Machine-learning estimates, not calculations

According to ML-HSE06, a nearest-neighbor Fe_i–Cl_i pair in cubic diamond (carbon) (remark: shallow levels aren't counted) has a charge-state transition level (2+/+) referenced to the VBM of 1.11 eV. At the surrogate HSE06 level, a nearest-neighbor Mg_Ga–Li_Ga pair in zinc-blende gallium(III) arsenide (F-43m) (remark: shallow levels aren't counted) shows a charge-state transition level (0/-) referenced to the VBM of 0.1 eV. At the ML-predicted HSE06 level, a nearest-neighbor Cr_i–As_O pair in cubic magnesia (Fm-3m) (remark: shallow levels aren't counted) shows a charge-state transition level (0/-) referenced to the VBM of 5.52 eV. At the surrogate HSE06 level, a nearest-neighbor O_i–V_Hf pair in monoclinic hafnium dioxide (remark: shallow levels aren't counted) shows a charge-state transition level (+/0) referenced to the VBM of 1.06 eV. At the ML-estimated HSE06 level, a vanadium interstitial neighboring magnesium incorporated on the indium sublattice in bixbyite indium sesquioxide (Ia-3) (remark: shallow levels aren't counted) shows a charge-state transition level (2+/+) referenced to the VBM of 2.52 eV. At the ML-predicted HSE06 level, a nearest-neighbor Si_Zr–Ba_Zr pair in baddeleyite (zirconium oxide) (remark: shallow levels aren't counted) shows a charge-state transition level (+/0) referenced to the VBM of 0.6 eV. At the ML-HSE06 level, a nearest-neighbor Te_N–Cd_Ga pair in wurtzite gallium(III) nitride (P63mc) (remark: shallow levels aren't counted) shows a charge-state transition level (2+/+) referenced to the VBM of 0.32 eV. At the ML-predicted HSE06 level, a nearest-neighbor F_i–P_Zr pair in monoclinic ordered Hf0.5Zr0.5O2 (Pc) (ordered alloy) (remark: shallow levels aren't counted) shows a charge-state transition level (0/2-) referenced to the VBM of 4.47 eV. At the ML-HSE06 level, a nearest-neighbor P_O–N_O pair in bixbyite yttrium(III) oxide (remark: shallow levels aren't counted) shows a charge-state transition level (0/2-) referenced to the VBM of 3.44 eV. At the ML-predicted HSE06 level, a nearest-neighbor Li_i–Sn_Ga pair in monoclinic gallia (remark: shallow levels aren't counted) shows a charge-state transition level (2+/0) referenced to the VBM of 4.13 eV. According to ML-predicted HSE06, a nearest-neighbor K_i–Co_i pair in zinc-blende Si0.5Ge0.5 (F-43m) (ordered alloy) (remark: shallow levels aren't counted) has a charge-state transition level (2+/+) referenced to the VBM of 0.74 eV. According to ML-predicted HSE06, a nearest-neighbor Fe_Al–Ca_Al pair in alpha-aluminium oxide (R-3c) (remark: shallow levels aren't counted) has a charge-state transition level (2-/3-) referenced to the VBM of 7.89 eV.